Please note that all values here are machine-learned estimates of the indicated method's results, not actual calculations or measurements. Some random noise has been added.

The predicted work of separation for Ag(111)/TiO<sub>2</sub>(110) (rutile structure) with titanium at a dose of 4.4e14 cm^-2 between film and substrate (remark: not checked against measurements), using ML-DFT (r2SCAN), is 1.3 J/m².
As for the Ca(111)/ScB<sub>2</sub>(10-11) (aluminium diboride type) stack with an amount of magnesium equivalent to 1 ML between the layers (remark: this method has passed no lab check, and failed one on pairs that react), the relaxed film-substrate work of separation with ML-r2SCAN+rVV10 comes out at 1.2 J/m².
For the relaxed work of separation (cost per unit area of detaching the film, with the impurity on the more favourable face) for Ag(111)/TiSi<sub>2</sub>(111) (C49 structure) with 1/4 ML of nitrogen between film and substrate (remark: not checked against measurements), the ML-DFT (r2SCAN) value is about 1.4 J/m².
For reference, the ML-r2SCAN+rVV10 work of separation (relaxed separated slabs minus the joined interface, per unit area, with the impurity on its preferred side) for a layer of Os(0001) on a substrate of MoN(10-10) (δ-MoN type) with 0.85 ML of sulfur sandwiched between them (remark: this method has passed no lab check, and failed one on pairs that react) is 1.82 J/m².
Evaluating the relaxed adhesion energy (work per area to split the interface, minimized over which surface keeps the impurity) for Pd<sub>2</sub>Si(0001) (Fe2P type) coated with Tl(0001), with 8.3 atoms/nm² of boron at the boundary (remark: this method has passed no lab check, and failed one on pairs that react) with ML-r2SCAN+rVV10 gives 1.2 J/m².
For Ag(001)/SrMoO<sub>3</sub>(110) (cubic perovskite type) with chromium at 9.8 atoms per nm² between film and substrate (remark: this method has passed no lab check, and failed one on pairs that react), we find the ML-r2SCAN+rVV10 relaxed work of separation (cost per unit area of detaching the film, with the impurity on the more favourable face) to be 2.40 J/m².
Using ML-DFT (r2SCAN), we find that the work of separation for the Sn(100)/TiN(001) (rock salt type) interface after the addition of 1.3e15 atoms/cm² of boron (remark: not checked against measurements) is 1.4 J/m².
ML-r2SCAN+rVV10 predicts the relaxed work of separation (impurity left on the energetically preferred surface) for an overlayer of Ag(001) on MgF<sub>2</sub>(100) (rutile type) with oxygen impurities at 3.6e14 cm⁻² at the buried interface (remark: this method failed a lab check: a work of adhesion's change between two substrates) to be 0.73 J/m².
Entry for Ag(001) on WSi<sub>2</sub>(001) (molybdenum disilicide type) with nitrogen at a dose of 2.2e14 cm^-2 trapped beneath the film (remark: this method has passed no lab check, and failed one on pairs that react): ML-r2SCAN+rVV10 work of adhesion (energy per area to part the interface into relaxed surfaces, leaving the impurity where the energy is lower) = 2.2 J/m².
We report the ML-r2SCAN+rVV10 relaxed separation work (lower of the values for leaving the impurity on the film or on the substrate) for the interface between Mo(110) and W<sub>2</sub>C(111) (ζ-Fe2N type) containing oxygen impurities at 6.1e14 cm⁻² (remark: this method has passed no lab check, and failed one on pairs that react) as 2.9 J/m².
Evaluating the relaxed work of adhesion for LiYF<sub>4</sub>(101) (scheelite type) coated with Nb(110), with aluminum impurities at 1.2e15 cm⁻² at the boundary (remark: not checked against measurements) with ML-DFT (r2SCAN) gives 0.5 J/m².
